At the ML-r2SCAN level, the (100) surface of LiTc in F-43m shows a specific surface energy of 1.24 J/m2.
According to ML-r²SCAN+rVV10, orthorhombic H2GeCO in Cmc21 has an estimated E_gap of 3.71 eV.
According to ML-r²SCAN+rVV10 with HSE06 band edges, YZn(111)/Bi12GeO20(100) (remark: this method failed a lab check) has an n-type Schottky barrier of 0.49 eV.
According to ML-HSE06 on a learned potential's paths, strontium diffusion via vacancies in orthorhombic O6SrV2 in C222 (ion charge: 2, path: the easiest) has an E_mig of 1.84 eV.
According to ML-r²SCAN+rVV10, PtCoO2(0001) on top of Ti3O(10-11) (remark: this method failed a lab check) has an ideal work of separation (W_sep) of 6.62 J/m2.
At the ML-r2SCAN level, trigonal InO3Si in P-31m shows an effective mass of a hole (m*h) of 0.91 m₀.
At the ML-r²SCAN with HSE06 band edges level, a substitutional phosphorus impurity at the fluorine site (PF) in rhombohedral AlF6Ga in R-3 (remark: further charges may be stable) shows a (0/-) acceptor level above the valence band of 6.44 eV.
At the ML-HSE06 level, Si on V's site in YVO4 in I41/a (remark: further charges may be stable) shows a (+/0) donor level above the valence band of 0.72 eV.